Pmmn CrSBr(001)/R-3m RbHoS2(10-14) stack
functional: ML-r²SCAN+rVV10 with HSE06 band edges
remark: 4f levels left out
conduction offset (film less substrate): -2.71 eV

CaGeMg18Se26Zr3 in P-1, 300 K
functional: ML-DFT-r2SCAN
median lifetime (heat carriers): 6.6 ps

Ba2FeScI6 in Fm-3m, at 300 K
functional: ML-r²SCAN+U
heat capacity weighted anharmonic linewidth percent of frequency: 5.98

AgInMgRu2Zn in R3m
functional: ML-DFT-r2SCAN
cohesive energy with spin-orbit coupling: 3.44 eV/atom

(SF3)(BF4) in P21/m
functional: ML-r²SCAN+rVV10
density: 2.51 g/cm³

BaF3H4N in P2_1/c
functional: ML-r²SCAN+rVV10
distance to the next valence band: 0.001 eV

In2P4Sr3 in C2/c, Pd dopant on an In site, in the growth regime where the defect forms most readily
functional: ML-r²SCAN with HSE06 band edges
remark: further charges may be stable
formation energy with Fermi level at valence band top (charge 0): 1.84 eV

C3H6N8 in P-1
functional: ML-r²SCAN+rVV10
distance to the next valence band: 0.030 eV